Estimates, from a fitted model

For each compound: ML-estimated bandgap [eV]; ML-estimated temperature of fusion [K]; ML-estimated formation enthalpy [eV per atom]; ML-estimated highest zone-centre phonon frequency [cm⁻¹]; ML-estimated thermal conductivity [W/(m K)]
CsPb<sub>0.58</sub>Sn<sub>0.42</sub>I<sub>3</sub> = 1.35, 787, -1.06, 111, 0.28
Lu<sub>0.34</sub>Pr<sub>0.66</sub>VO<sub>4</sub> = 3.37, 1952, -3.13, 898, 5.5
Ba<sub>2.1</sub>Pb<sub>0.9</sub>P<sub>2</sub>S<sub>8</sub> = 2.92, 1218, -1.19, 594, 0.73
Zr<sub>0.9</sub>Ti<sub>0.1</sub>S<sub>3</sub> (P2<sub>1</sub>/m) = 1.82, 1477, -1.56, 546, 4.0
BaLaAgSe3 = 2.27, 1507, -1.80, 176, 0.9
KLuSe<sub>2</sub> = 3.28, 1741, -1.94, 189, 3.0
Sr<sub>2</sub>Al<sub>6</sub>H<sub>4</sub>O<sub>13</sub> = 6.34, 1535, -2.90, 2062, 2.6
NbZn<sub>2</sub>BiO<sub>6</sub> = 2.77, 1398, -2.01, 826, 1.5